Estimates, from a fitted model

Columns: ML-estimated band gap [eV]; ML-estimated electronic dielectric constant; ML-estimated coefficient of thermal conductivity [W/(m K)]
Sr1.764H1.7703F0.7587I: 4.4 3.85 1.52
Nb0.05V0.95O2: 0.70 7.7 2.78
C6 Ga1 K3 O6: 3.6 2.69 1.86
La2S0.9Te2.1: 1.4 8.9 1.14
In0.1Ga0.9P: 2.2 9.1 23.9
F3 Sn1: 4.5 2.54 1.81
Li4 Se4 Ti1 (space group C2/c, No. 15): 2.2 4.73 1.84
Ca2.95Sr0.05As2O8: 5.3 3.11 2.64